crystal; symmetry; system; theory; result
Li2Gd2Fe2H9F3; P1; temperature: 300; ML-r²SCAN; isotopically pure average lattice thermal conductivity at room temperature (r2SCAN, BTE) 2.96 W/m-K
KNbSb2O6; Pmm2; -; ML-r²SCAN; incompressibility 47.0 GPa